Estimated by a model fitted to DFT

4H-SiC (P63mc), sulfur atom occupying a carbon site beside sulfur on the carbon site | estimated HSE06 | equilibrium binding energy at the valence band's top: -1.84 eV
alpha-quartz SiO2 (P3221), Fe in place of one Si atom paired with Sn in place of one Si atom | estimated HSE06 | binding energy of the neutral pair: 0.18 eV
monoclinic HfO2 (P21/c), Ti_Hf-K_i pair | estimated HSE06 | binding energy for Ti_Hf(-1) + K_i(+1) → Ti_Hf–K_i(0): 0.77 eV
wurtzite GaN (P63mc), complex of one Cr atom in an interstitial position and the Mg-on-Ga substitution at nearest-neighbour separation | estimated HSE06 | charge-conserving binding energy for Mg_Ga(-1) + Cr_i(+2) → Mg_Ga–Cr_i(+1): 1.49 eV